Machine-learning estimates, not calculations

According to ML-estimated r²SCAN+rVV10, Na2PtO2(011) [Immm] with a MoC(10-11) [P-6m2] overlayer (remark: this method failed a lab check: work of separation) has a work of separation of 0.8 J/m².
According to ML-estimated r²SCAN+rVV10, Ca2AsI(0001) [R-3m] with a RbTmS2(10-14) [R-3m] overlayer has a work of separation of 0.26 J/m².
At the ML-estimated r²SCAN+rVV10 level, SrCu2O2(100) [I4_1/amd] with a Ta2N(10-10) [P-31m] overlayer (remark: this method failed a lab check: work of separation) shows a work of separation of 2.92 J/m².
According to ML-estimated r²SCAN+rVV10, CsH(100) [Fm-3m] with a BeO(10-10) [P6_3mc] overlayer has a work of separation of 0.59 J/m².
At the ML-estimated r²SCAN+rVV10 level, Mg(0001) on LiTaO3(11−20) (lithium niobate structure) (remark: this method failed a lab check: a work of adhesion's change between two substrates) shows a work of separation of 1.14 J/m².
At the ML-estimated r²SCAN+rVV10 level, Sc2S3(001) [Fddd] with a HfMo2(110) [Fd-3m] overlayer (remark: this method failed a lab check: work of separation) shows a work of separation of 2.12 J/m².
At the ML-estimated r²SCAN+rVV10 level, Zr3Al3C5(0001) [P6_3/mmc] with a ZrPtGe(001) [Pnma] overlayer shows a work of separation of 3.04 J/m².
According to ML-estimated r²SCAN+rVV10, TiAl(101) [P4/mmm] with a V2GaC(0001) [P6_3/mmc] overlayer has a work of separation of 5.15 J/m².
According to ML-estimated r²SCAN+rVV10, Cu(110) [Fm-3m] with a CoPt(100) [P4/mmm] overlayer has a work of separation of 3.74 J/m².
At the ML-estimated r²SCAN+rVV10 level, Sr2Ge(100) [Pnma] with a Sr2TiO4(001) [I4/mmm] overlayer shows a work of separation of 0.66 J/m².
According to ML-estimated r²SCAN+rVV10, the Nb2O5(111)–Ce(111) interface (remark: this method failed a lab check: a work of adhesion's change between two substrates) has a work of separation of 2.76 J/m².
At the ML-estimated r²SCAN+rVV10 level, AuSn(0001) [P6_3/mmc] with a TaN(100) [Fm-3m] overlayer shows a work of separation of 1.71 J/m².
According to ML-estimated r²SCAN+rVV10, MgCu2(100) [Fd-3m] with a V(100) [Im-3m] overlayer has a work of separation of 3.47 J/m².
According to ML-estimated r²SCAN+rVV10, Pmmn Cu3Al(001) on Pm-3m YPt3(100) has a work of separation of 3.9 J/m².
According to ML-estimated r²SCAN+rVV10, Pd(100) [Fm-3m] with a Ta2B(001) [I4/mcm] overlayer has a work of separation of 5.44 J/m².
At the ML-estimated r²SCAN+rVV10 level, the B-terminated ScB2(0001)–Ir(111) interface (remark: this method has passed no lab check, and failed one on pairs that react) shows a work of separation of 5.22 J/m².
At the ML-estimated r²SCAN+rVV10 level, CuGaS2(103) [I-42d] with a ZrNi3(0001) [P6_3/mmc] overlayer (remark: this method failed a lab check: work of separation) shows a work of separation of 2.57 J/m².
At the ML-estimated r²SCAN+rVV10 level, AlPO4(0001) [P3_121] with a Cu3Sn(100) [Pmmn] overlayer (remark: this method failed a lab check: work of separation) shows a work of separation of 0.95 J/m².
According to ML-estimated r²SCAN+rVV10, Fm-3m HfN(100) on P4/mmm MnIr(110) has a work of separation of 3.16 J/m².
According to ML-estimated r²SCAN+rVV10, GaP(110) [F-43m] with a BaAu2O4(112) [I4_1/a] overlayer has a work of separation of 2.52 J/m².
According to ML-estimated r²SCAN+rVV10, ZnGeO3(0001) [R-3] with a Ta5N6(0001) [P6_3/mcm] overlayer (remark: this method failed a lab check: work of separation) has a work of separation of 3.38 J/m².
At the ML-estimated r²SCAN+rVV10 level, R-3m Bi(01-12) on I4122 CdAs2(110) (remark: this method failed a lab check: work of separation) shows a work of separation of 0.72 J/m².
According to ML-estimated r²SCAN+rVV10, AlAs(100) [F-43m] with a Ru5Si3(010) [Pbam] overlayer (remark: this method failed a lab check: work of separation) has a work of separation of 2.6 J/m².
At the ML-estimated r²SCAN+rVV10 level, YbHg(111) [Pm-3m] with a ThGe(100) [Fm-3m] overlayer shows a work of separation of 1.77 J/m².